ML estimates for real and hypothetical materials (not simulated directly).

When cubic MoSc3N4 (I-43m) is calculated with ML-r2SCAN, the bulk modulus is 237 GPa.
We ran ML-r2SCAN on CdB2O2(OH)4 (C2/c) and found that its electronic permittivity is 2.78.